Properties predicted by machine learning for possibly hypothetical materials

| Formula | Space group | System | Functional | Remark | Result |
|---|---|---|---|---|---|
| SbAsO3 | P2_1/c | C substitutional on As (C_As), in the growth that favours it most | ML-r2SCAN+rVV10 with HSE06 band edges | further charges may be stable | formation energy with Fermi level in mid gap 2.68 eV |
| NaYCd2S4 | P-3m1 | S vacancy | an ML model of the study of a defect (r2SCAN, against HSE06's band edges) | further charges may be stable | defect's formation energy in mid-gap, under the growth that favours it 1.27 eV |